Approximate values from a learned model for materials that may not exist (not first-principles results):

With ML-DFT (r2SCAN), we obtain for GeSn₂O₆ [R3, #146] a m_h* (∥ c) of 4 m₀.
Calculations on CsK4Sr2Bi2Sb [P4mm] with ML-r2SCAN+rVV10 yield a m_h* (∥ c) of 3 m₀.